Surrogate-model predictions

ML-predicted r²SCAN+rVV10 predicts that a Ni3Sn4 (001)/monoclinic Ga2O3 (100) stack (remark: this method failed a lab check: work of separation) has a work of separation (WoS) of 0.59 J/m2.

ML-predicted r²SCAN+rVV10 gives a Cu3Al (001)/MgSiN2 (120) stack (remark: this method failed a lab check: work of separation) a work of separation (WoS) of 2.45 J/m2.

ML-predicted r²SCAN+rVV10 gives an YH2 (111)/HgIn (01-12) stack a work of separation (WoS) of 1.31 J/m2.

ML-predicted r²SCAN+rVV10 predicts that a TiRe (111)/Ti3Al (0001) stack has a work of separation (WoS) of 5.1 J/m2.

ML-predicted r²SCAN+rVV10 predicts that P-6m2 TaN(10-10) on I-42d CuAlTe2(110) (remark: this method failed a lab check: work of separation) has a work of separation (WoS) of 0.68 J/m2.

ML-predicted r²SCAN+rVV10 gives a Ti (10-11)/NbSe2 (0001) stack a work of separation (WoS) of 2.95 J/m2.

ML-predicted r²SCAN+rVV10 gives a WB2 (10-12)/MoB2 (10-14) stack a work of separation (WoS) of 4.65 J/m2.

ML-predicted r²SCAN+rVV10 gives a Mo2C (101)/ZrTe5 (010) stack a work of separation (WoS) of 1.79 J/m2.

ML-predicted r²SCAN+rVV10 gives a monoclinic BiVO4 (11-1)/TeO3 (01-12) stack a work of separation (WoS) of 0.76 J/m2.

ML-predicted r²SCAN+rVV10 gives a MgSe (100)/Ge (110) stack a work of separation (WoS) of 0.63 J/m2.

ML-predicted r²SCAN+rVV10 predicts that a Co2FeAl (100)/Po (100) stack has a work of separation (WoS) of 2.24 J/m2.

ML-predicted r²SCAN+rVV10 gives an InBO3 (10-11)/MgSiN2 (010) stack a work of separation (WoS) of 1.7 J/m2.